Q: What does ML-r2SCAN+rVV10 on a learned potential's paths give for migration of the sulfur interstitial in cubic ordered Cd₀.₇₅Zn₀.₂₅S (space group P4̄3m, no. 215) (path: the easiest)?
A: The activation energy for migration is 0.55 eV.

Q: What does ML-r2SCAN give for 71.4SiO₂-19Sc₂O₃-9.5MgO glass (mol%) (remark: a learned potential made the glass)?
A: The estimated E_g including tail states is 4.31 eV.

Task: estimate the ML-r2SCAN+rVV10 with HSE06 band edges result for a vacancy on the potassium sublattice (VK) in orthorhombic K₃InBi₂ (space group Ibam, no. 72) (at the chemical potential limit most favorable to the defect) (remark: further charges may be stable).
Answer: defect formation energy E^f for a mid-gap Fermi level 0.76 eV

Q: What does ML-r2SCAN+rVV10 give for hexagonal BaRhAs (space group P6₃/mmc, no. 194)?
A: The heat of formation is -0.90 eV per atom.

Task: estimate the ML-r2SCAN with HSE06 band edges result for a cadmium antisite on the tellurium site (CdTe) in tetragonal ordered Mg₀.₈Cd₀.₂Te (space group I4̄m2, no. 119) (remark: further charges may be stable).
Answer: E(0/−) - E_VBM 2.35 eV

Task: estimate the ML-r2SCAN+rVV10 with HSE06 band edges result for the copper interstitial (Cuᵢ) in cubic ordered Hg₀.₁₂₅Cd₀.₈₇₅Te (space group F4̄3m, no. 216) (at the chemical potential limit most favorable to the defect) (remark: further charges may be stable).
Answer: defect formation energy E^f for a mid-gap Fermi level 0.80 eV

Task: estimate the ML-r2SCAN+rVV10 result for orthorhombic NiSi(001) on top of high-temperature BaGeO₃(001) (remark: this method failed a lab check).
Answer: separation work 1.17 J m⁻²

Q: What does ML-r2SCAN give for one bromine and one magnesium atom with their lattice sites swapped in trigonal Mg₂P₇Br (space group P3̄1m, no. 162) (charge: 0)?
A: The formation energy of a pair of neighbouring anti-site defects is 3.74 eV.

Q: What does ML-r2SCAN+rVV10 with HSE06 band edges give for Co(0001) on top of rutile-type TiO₂(100)?
A: The electron injection barrier is 0.37 eV.

Q: What does ML-r2SCAN give for the tetragonal EuY₂Au₄(103) surface (space group I4/mmm, no. 139)?
A: The γ_surf is 0.98 J m⁻².

Q: What does ML-r2SCAN give for orthorhombic Hf₆Nb₃Si₂Ge (space group Pnma, no. 62)?
A: The mean linear CTE at 300 K is 7.2 ppm/K.

Task: estimate the ML-HSE06 with spin–orbit coupling result for the In₀.₈₁₂₅Ga₀.₁₈₇₅As₀.₇₅P₀.₂₅/InAlP (In content 68.75%) heterojunction, (001) orientation, at the in-plane lattice constant of InP₀.₈₇₅Sb₀.₁₂₅ (remark: this method failed a lab check).
Answer: conduction band offset (In₀.₆₈₇₅Al₀.₃₁₂₅P relative to In₀.₈₁₂₅Ga₀.₁₈₇₅As₀.₇₅P₀.₂₅) 0.72 eV

Task: estimate the ML-r2SCAN result for Ba3Sr15Si4Sn2 (space group Pmn21).
Answer: ω_p 0.73 eV

Q: What does ML-r2SCAN+rVV10 with HSE06 band edges give for an orthorhombic Nb₂C(100)/tetragonal Ba₂ZrO₄(001) stack (remark: this method failed a lab check)?
A: The electron injection barrier is 0.32 eV.

Q: What does ML-HSE06 give for CaAgF4 (space group I4/mcm)?
A: The estimated band gap is 3.21 eV.

Task: estimate the ML-r2SCAN, without spin-orbit coupling, over all directions result for trigonal Zr₂Si₃SnGe₆Pb₄O₂₄ (space group P312, no. 149).
Answer: electron effective mass 1.14 m_e

Q: What does ML-r2SCAN give for rhombohedral Sc₄MgCu₂Au (space group R3̄m, no. 166)?
A: The ω_p is 3.59 eV.

Q: What does ML-r2SCAN give for 22.1B₂O₃-34.9BaO-30.9SiO₂-12.1Al₂O₃ glass (mol%) (remark: a learned potential made the glass)?
A: The ε(0) is 7.7.

Task: estimate the ML-r2SCAN+rVV10 result for tetragonal Ag₂CuSbS₄ (space group I4̄2m, no. 121).
Answer: modulus of elasticity in shear 16.4 GPa

Task: estimate the ML-r2SCAN+rVV10 result for Hf(0001) on top of LiCl(001) (remark: this method failed a lab check).
Answer: ideal work of separation (W_sep) 0.47 J m⁻²

Task: estimate the ML-r2SCAN+rVV10 result for Ge₁₀Te₅₀Se₃₄S₆ glass (remark: a learned potential made the glass).
Answer: elastic modulus 17.0 GPa

Task: estimate the ML-r2SCAN result for a largely disordered Pb₃Al/a-HfO₂ gate stack, with 4.5 interfacial O atoms per nm² (remark: a learned potential made the glass; this method failed a lab check).
Answer: metal gate effective work function 4.35 eV

Q: What does ML-r2SCAN with HSE06 band edges give for MgGa₂ on a Ga₂AsSb(110) substrate (remark: this method failed a lab check)?
A: The electron injection barrier is 0.15 eV.

Q: What does ML-r2SCAN+rVV10 give for the tetragonal BPO₄(120) surface (space group P4₂/m, no. 84)?
A: The E_vac − E_VBM is 8.80 eV.